These notes report only estimates from a machine-learned model of what the named methods would give, not calculations or measurements. Some random noise has been added.

For an interface holding 5.4e14 atoms/cm² of phosphorus between Pt(001) and WO3(010) (remark: this method failed a lab check: a work of adhesion's change between two substrates), the ML-predicted r²SCAN+rVV10 relaxed adhesion energy (work per area to split the interface, minimized over which surface keeps the impurity) is 0.5 J m⁻².
Note on a vacancy of P next to interstitial Al in zinc-blende GaP (F-43m): complex binding energy (neutral pair from neutral constituents, positive = bound) with ML-predicted HSE06 is about 3.0 eV.
Property: binding energy (positive if they attract) (between neutral defects); system: a Zn interstitial defect next to P replacing Zr (Zn_i–P_Zr) in zircon-type ZrSiO4; ML-predicted HSE06 value: 4.6 eV.
As for one carbon atom in place of a host Ge atom at an interface site in the ZrGe (FeB type)/Ge(110) stack (remark: an idealized interface), the dopant segregation energy (best interface site relative to the semiconductor interior, negative if the interface is preferred) with ML-predicted r2SCAN comes out at -0.8 eV.
Evaluating the binding energy (positive if they attract) (between neutral defects) for Nb on Si's site next to Y on Si's site in zinc-blende SiGe (F-43m, an ordered alloy) with ML-predicted HSE06 gives about 1.5 eV.
Here the complex binding energy (neutral defects, positive if bound) for the C(i)-Ru(i) associate in diamond-cubic Ge is given by ML-predicted HSE06 as 1.9 eV.
The relaxed work of adhesion for an interface holding nitrogen at 0.56 monolayer coverage between Ir(111) and B-terminated TiB2(0001) (remark: not checked against measurements), according to ML-predicted r2SCAN, is about 1.30 J m⁻².
ML-predicted r2SCAN puts the relaxed adhesion energy (work per area to split the interface, minimized over which surface keeps the impurity) for TaSi2(0001) covered first with oxygen at a dose of 2.5e14 cm^-2 and then with Cu(111) (remark: not checked against measurements) at 2.2 J m⁻².
For an overlayer of TiN(001) on OsO2(110) with carbon at 5.0 atoms per nm² at the buried interface (remark: this method has passed no lab check, and failed one on pairs that react), the relaxed separation work (lower of the values for leaving the impurity on the film or on the substrate) expected from ML-predicted r²SCAN+rVV10 is about 3.3 J m⁻².
As for Ga on Ge's site next to Na on Si's site in zinc-blende SiGe (F-43m, an ordered alloy), the E_b (neutral pair from neutral constituents, positive if bound) with ML-predicted HSE06 comes out at 1.1 eV.
Here the binding energy (positive if they attract) (between neutral defects) for a vacancy of Hf next to Al on Zr's site in HfZrO4 (Pc, an ordered alloy) is given by ML-predicted HSE06 as 0.34 eV.
Modelling a substitutional beryllium atom sitting between the Pd2B film and the Si(001) surface (remark: an idealized interface) with ML-predicted r2SCAN, one finds that the solute segregation energy (energy with the dopant at its preferred interface site less that with it in the semiconductor) is about -2.0 eV.
Note that the ML-predicted HSE06 Eb for neutral defects (energy cost of separating the pair) for the Fe–Te complex (Fe_{Zn}–Te_{O}) in wurtzite ZnO (#186) is about 0.5 eV.
The ML-predicted HSE06 E_bind (neutral defects, positive = bound) for an Al vacancy defect next to a Co-on-Al substitution in wurtzite aluminium nitride (No. 186) is 1.7 eV.
ML-predicted r2SCAN puts the relaxed separation energy per unit area for Bi(0001) on Al-terminated Nb2AlC(0001) with 2.4e14 atoms/cm² of chlorine trapped beneath the film (remark: not checked against measurements) at 0.26 J m⁻².
